Estimates, from a fitted model

ML-estimated formation enthalpy per atom [eV per atom]:
osmium(IV) bromide (OsBr4) = -0.31
Bi1 Cl16 Cs2 Na1 Sb2 = -1.29
Cl6 Li1 V1 = -1.33
S5 Sb2 Si1 = -0.48
Mg1 Sb2 (Pa-3) = -0.26
Sc2ZnO4 = -3.33
P1 Zn1 = -0.30
Fe5 V2 (P4/mbm) = -0.06